Estimated by a model fitted to DFT

| compound | theory | work of separation per unit area [J/m²] |
|---|---|---|
| R-3 BiI3(01-12) on Fm-3m GeTe(111) | ML-predicted r2SCAN+rVV10 | 0.45 |
| niobium phosphide (001) [I4$_1$md] on a cobalt disilicide (111) [Fm$\bar{3}$m] substrate | ML-predicted r2SCAN+rVV10 | 4.29 |